Read every value below as a machine-learned estimate of what the stated method would give, not as a calculation or measurement. Some random noise has been added.

Note on the defect in silicon made by adding an extra H atom between lattice sites to a vacancy whose nearest neighbours include one Al: attachment energy (one extra neutral interstitial joining a neutral cluster, positive if bound) with ML-HSE06 is 2.0 eV.
Q: What is the ML-r2SCAN solute segregation energy (energy with the dopant at its preferred interface site less that with it in the semiconductor) for the Y3Si5 (AlB2 type with ordered vacancies)/Ge(111) interface with interstitial S (remark: an idealized interface)? A: -2.7 eV.
If ML-HSE06 is used for the nearest-neighbour pair of one Cd atom in place of a host Be atom and P on the Be sublattice in BeO (P63mc), the resulting neutral complex binding energy is 1.4 eV.
For reference, the ML-HSE06 pair binding energy for one P atom in place of a host O atom and one F atom in an interstitial position on neighbouring sites in SnO (remark: all defects neutral) is 0.61 eV.
